Estimates, from a fitted model

For each compound: ML-estimated band gap [electron-volts]; ML-estimated polycrystalline Young's modulus [GPa]
Cd0.4Mn0.6Te | 1.76 37
GeMg<sub>2</sub>Pr<sub>2</sub>Te<sub>7</sub> | 0.86 47
LiNiPS<sub>4</sub> | 1.82 53
Se<sub>0.3</sub>S<sub>0.7</sub> | 2.29 18
Pt<sub>0.01</sub>Sn<sub>0.99</sub>O<sub>2</sub> | 3.70 260
Cd<sub>2</sub>KNb<sub>3</sub>O<sub>10</sub> | 3.41 130
BN<sub>0.99</sub>O<sub>0.01</sub> | 6.14 788
NaRbBiAg7S6 | 1.28 37
Cs<sub>0.9</sub>K<sub>0.1</sub>N<sub>3</sub>O<sub>8</sub> | 3.48 18
FeHoO<sub>4</sub>Sr | 2.19 180
AgIn<sub>2</sub>Te<sub>4</sub>Tl | 0.68 36
Li<sub>5</sub>P<sub>3</sub>Sn | 1.44 80
As<sub>4</sub>Gd<sub>2</sub>S<sub>16</sub>Sr<sub>3</sub> | 2.40 42
B<sub>2</sub>Dy<sub>3</sub>P<sub>3</sub>Sb<sub>2</sub> | 0.62 110
BaPbSe2 | 1.52 53
CsIn<sub>0.23</sub>W<sub>1.77</sub>O<sub>6</sub> | 3.45 80